| crystal | symmetry | method | formation energy per atom [eV per atom] |
|---|---|---|---|
| PdPt₂In | P4/mmm | ML-r2SCAN | -0.45 |